Values estimated by a neural network for real and hypothetical materials.

Formula	Symmetry	Case	Method	Remark	Result
As₃BiLa₆Te₂	C2/m	-	ML-HSE06	-	predicted electronic band gap 0.0 eV
In₀.₁₈₇₅Al₀.₃₇₅Ga₀.₄₃₇₅As/AlP, coherently strained to (001)-oriented GaP₀.₇₅Sb₀.₂₅	-	-	ML-HSE06 + spin-orbit coupling	this method failed a lab check	electron barrier from In₀.₁₈₇₅Al₀.₃₇₅Ga₀.₄₃₇₅As into AlP -0.6 eV
RuAl deposited on SiGe(110)	-	-	ML-r2SCAN	-	interface energy 0.5 J/m^2
ZrAl₃(001) (I4/mmm) with a Ba₂ZnAs₂(110) (Ibam) overlayer	-	-	ML-r2SCAN+rVV10	this method failed a lab check	ideal work of separation (W_sep) 1.1 J/m^2
monolayer Sb2Te3 on HfTe2	-	-	ML-r2SCAN+rVV10	-	ideal work of separation (unrelaxed) 0.2 J/m^2
Al2SiTe8Mo2Au	C2/m	-	ML-r2SCAN+rVV10	without LO-TO splitting	ω_max(Γ) 405 cm^-1
amorphous germanium-tellurium-sulfur (21 at.% Ge, 40 at.% Te and 39 at.% S)	-	-	ML-r2SCAN+rVV10	a learned potential made the glass	E 17 GPa
LaZn₃	I4/mmm	neutral vacant La site, La-rich regime	ML-r2SCAN	-	defect formation energy 2.6 eV
Cu₆O₁₄VZn₇	P2₁/c	-	ML-r2SCAN+U+rVV10	-	shear modulus 38 GPa
a-HfSiO₄ with a crystalline ScTiN₂ overlayer	-	-	ML-r2SCAN	a learned potential made the glass	work of separation W_sep without relaxation 1.1 J/m^2
HgCdO₂(100) (C2/m) with a BiI₃(011̄2) (R3̄) overlayer	-	-	ML-r2SCAN+rVV10	this method failed a lab check	ideal work of separation (W_sep) 0.4 J/m^2
Cs2Ta3Al3Ir3Au13	R3m	(11-20) surface	ML-r2SCAN	-	specific surface energy 0.9 J/m^2
CeOs₂	P6₃/mmc	(0001)-oriented surface	ML-BEEF-vdW, on RPBE's structures	-	O adsorption energy (BEEF-vdW) -1.6 eV
monolayer PtTe2 on Ru(10-11)	-	-	ML-r2SCAN+rVV10 with HSE06 band edges	this method failed a lab check	barrier height Φ_Bn 1.1 eV
amorphous SiO₂/HfO₂ gate stack with 75% Sr–25% Nb oxide dipole layer	-	-	ML-r2SCAN	a learned potential made the glass; this method failed a lab check; the HfO2 is largely crystalline	gate threshold voltage shift -0.96 V
Ag₂GaInSe₄	I4̄2m	H in an interstitial position	an ML model of the study of a defect (r2SCAN, against HSE06's band edges)	further charges may be stable	defect formation energy (DFE) with E_F at the center of the band gap, under defect-favoring growth conditions 1.2 eV
monolayer h-BN on CoSi2(110)	-	-	ML-r2SCAN+rVV10	-	ideal work of separation (unrelaxed) 0.3 J/m^2
amorphous Ti0.6Nb0.4O2.2 on GaN	-	-	ML-r2SCAN with hybrid band edges	a learned potential made the glass; this method failed a lab check	CBO (barrier for electrons) 0.7 eV
Cl₂I₂Ta	Immm	O on the Cl site	ML-r2SCAN+rVV10 with HSE06 band edges	further charges may be stable	transition level ε(+/0) measured from the VBM 0.5 eV
Cu₃AsS₄(110) (Pmn2₁) with a Ca(111) (Fm3̄m) overlayer	-	-	ML-r2SCAN+rVV10	this method failed a lab check	ideal work of separation (W_sep) 3.4 J/m^2
BiOI(001) (P4/nmm) grown on Ge(110) (Fd3̄m), coincidence cell 2	-	-	ML-r2SCAN+rVV10 with HSE06 band edges	-	hole barrier from BiOI into Ge -2.4 eV
B₄Mo₃O₁₂Y	R32	Y-on-B antisite, in the growth regime where the defect forms most readily	ML-r2SCAN with HSE06 band edges	further charges may be stable	formation energy (E_F = E_g/2) 2.3 eV
Rb6CuZn	Amm2	-	ML-r2SCAN	-	E_f 0.1 eV per atom
GeO₉Sr₃Zr₂	P3̄m1	-	ML-HSE06	-	clamped-ion dielectric permittivity ε(∞) 4.0
Sc8Ti10N21	Cm	-	ML-r2SCAN	-	predicted electronic band gap 0.0 eV
a-Si₂₀.₉B₁₁.₅P₂.₄O₆₅.₂	-	-	ML-r2SCAN+rVV10	a learned potential made the glass	gravimetric density 2.1 g/cc
Li₆Se₃Sr₄Te₈V₂	Cc	-	ML-r2SCAN+rVV10	-	conduction-band effective mass 4 mₑ
Sr3Pt	Cmcm	(010) surface	ML-RPBE	-	RPBE adsorption energy of H -0.4 eV
F₁₂NaRb₄	I4/mmm	-	ML-r2SCAN	-	E_f -1.9 eV per atom
CuPd(110)/LaAlO₃(101̄0) interface	-	-	ML-r2SCAN+rVV10 with HSE06 band edges	-	barrier height Φ_Bn 2.3 eV
amorphous Si59C28Ti13 oxynitride with 50% N	-	-	ML-r2SCAN+rVV10	a learned potential made the glass	gravimetric density 3.0 g/cc
HgO₇P₂Zn	C2	-	ML-r2SCAN	without LO-TO splitting	ω_max(Γ) 1117 cm^-1